ML-r2SCAN+rVV10 shifted to the HSE06 gap predicts that ZnCuGeBi5S10 (R3m, no. 160) has a long-wavelength refractive index of 3.4.

ML-r2SCAN shifted to the HSE06 gap gives the potassium thallium fluoride KTl2F7 (P-3m1, no. 164) a long-wavelength refractive index of 1.60.

ML-r2SCAN+rVV10 shifted to the HSE06 gap predicts that the francium bismuth bromide Fr3Bi2Br9 (P-3m1, no. 164) has a long-wavelength refractive index of 2.1.

ML-r2SCAN+U+rVV10 shifted to the HSE06 gap predicts that FrRb3NaFe4Cl17 (C2/m) has a long-wavelength refractive index of 1.7.